Neither calculated nor measured, every value below is a machine-learned model's estimate of what the named method would find. Some random noise has been added.

ML-estimated DFT-r2SCAN | the Rh(001)/In2O3(110) (bixbyite type) interface after the addition of 12.4 atoms/nm² of N (remark: not checked against measurements) | work of separation (relaxed, with the impurity staying on whichever surface gives the lower energy) | 0.1 J m⁻²
System: a layer of Y(0001) on a substrate of HfO2(210) (polar orthorhombic hafnia type) with N at 8.8 atoms per nm² sandwiched between them (remark: this method failed a lab check: a work of adhesion's change between two substrates); functional: ML-estimated r²SCAN+rVV10; relaxed work of adhesion: 2.37 J m⁻².
Note on Ni(001) on rock salt-structured TiN(001) with 12.4 atoms of S per square nanometre between them (remark: not checked against measurements): relaxed work of separation (impurity left on the energetically preferred surface) with ML-estimated DFT-r2SCAN is 0.95 J m⁻².
The table lists the ML-estimated r²SCAN+rVV10 relaxed work of adhesion for TaN(001) (rock salt type) covered first with B at a dose of 1.1e15 cm^-2 and then with Ni(111) (remark: this method has passed no lab check, and failed one on pairs that react) as 3.09 J m⁻².
ML-estimated DFT-r2SCAN | the K(110)/tungsten carbide-structured MoC(10-11) interface after the addition of 1.83 ML of N (remark: not checked against measurements) | work of separation | 1.58 J m⁻²
The short answer is that the ML-estimated r²SCAN+rVV10 work of adhesion (energy per area to part the interface into relaxed surfaces, leaving the impurity where the energy is lower) for Bi(0001) bonded to Al-terminated 211 MAX-structured Nb2AlC(0001) with Cl at 1.86 monolayer coverage in between (remark: this method has passed no lab check, and failed one on pairs that react) is 0.4 J m⁻².
Entry for Co(0001) on HfO2(001) (tetragonal zirconia type) with 3.9e14 N atoms per square centimetre trapped beneath the film (remark: not checked against measurements): ML-estimated DFT-r2SCAN relaxed work of separation = 1.2 J m⁻².
Note that the ML-estimated r²SCAN+rVV10 impurity-modified work of separation for a layer of TiN(001) on a substrate of SiO2(0001) (quartz type) with 0.50 ML of Cl sandwiched between them (remark: this method failed a lab check: a work of adhesion's change between two substrates) is 0.4 J m⁻².
